A machine-learned model estimated all of the following values to approximate the stated functional; they are not calculations or measurements. Some random noise has been added.

In estimated r2SCAN+rVV10, the work of separation associated with tetragonal zirconia-structured HfO2(101) coated with Ag(111), with a sheet density of 1.3e15 Zr atoms per cm² at the boundary (remark: this method failed a lab check: a work of adhesion's change between two substrates) is 2.43 J/m2.
This section concerns Co(0001) on PtCoO2(01-12) with 5.8 Cr atoms per square nanometre trapped beneath the film (remark: this method has passed no lab check, and failed one on pairs that react), whose relaxed work of separation in estimated r2SCAN+rVV10 is 2.3 J/m2.
For the impurity-modified work of separation of the Cu(001)/VN(110) stack with Cr at an areal density of 8.4 nm^-2 between the layers (remark: this method has passed no lab check, and failed one on pairs that react), estimated r2SCAN+rVV10 yields 3.5 J/m2.
For the relaxed separation work of Si-terminated Mo3Si(110) covered first with C at a coverage of 3/4 ML and then with Pb(001) (remark: this method has passed no lab check, and failed one on pairs that react), estimated r2SCAN+rVV10 yields 1.02 J/m2.
Going by estimated r2SCAN+rVV10, the interfacial work of separation (both surfaces relaxed, impurity retained by the one that binds it more strongly) for Au(111) in contact with HfN(110) across an interface containing 4.9e14 atoms/cm² of B (remark: this method has passed no lab check, and failed one on pairs that react) should be 3.3 J/m2.
For the relaxed separation work of MgTiO3(10-14) covered first with 10.7 Si atoms per square nanometre and then with Ni(001) (remark: this method failed a lab check: a work of adhesion's change between two substrates), estimated r2SCAN+rVV10 yields 1.7 J/m2.
Estimated relaxed separation energy per unit area for CoAl(110) on MoB2(01-12) with B at 13.9 atoms per nm² where the two meet (remark: not checked against measurements) (estimated DFT (r2SCAN)): 3.7 J/m2.
Note on an overlayer of Nb(110) on polar orthorhombic hafnia-structured ZrO2(100) with 10.4 N atoms per square nanometre at the buried interface (remark: not checked against measurements): relaxed separation energy per unit area with estimated DFT (r2SCAN) is about 2.04 J/m2.
The estimated DFT (r2SCAN) number for the relaxed work of adhesion of an interface holding O at an areal density of 12.8 nm^-2 between Cu(111) and RuO2(110) (remark: not checked against measurements) is 1.8 J/m2.
The table lists the estimated r2SCAN+rVV10 work of separation (relaxed, with the impurity staying on whichever surface gives the lower energy) for Pt(111) on MgO(110) with 1.0e15 atoms/cm² of Mn between them (remark: this method failed a lab check: a work of adhesion's change between two substrates) as 3.02 J/m2.
The interfacial work of separation (both surfaces relaxed, impurity retained by the one that binds it more strongly) that estimated r2SCAN+rVV10 assigns to Al(001) on Mo2C(110) with 2.5 atoms of Si per square nanometre between them (remark: this method has passed no lab check, and failed one on pairs that react) is 2.89 J/m2.
The work of separation obtained with estimated r2SCAN+rVV10 for Pd(111) bonded to α-cristobalite-structured SiO2(101) with Zr at 3/4 monolayer coverage in between (remark: this method failed a lab check: a work of adhesion's change between two substrates) is 1.3 J/m2.
For a layer of Mo(110) on a substrate of ZrN(110) with 2.3 C atoms per square nanometre sandwiched between them (remark: this method has passed no lab check, and failed one on pairs that react), the estimated r2SCAN+rVV10 work of separation after relaxation is about 3.50 J/m2.
Entry for Rh(111) in contact with WO3(010) across an interface containing H at 0.59 monolayer coverage (remark: this method failed a lab check: a work of adhesion's change between two substrates): estimated r2SCAN+rVV10 interfacial work of separation = about 0.7 J/m2.
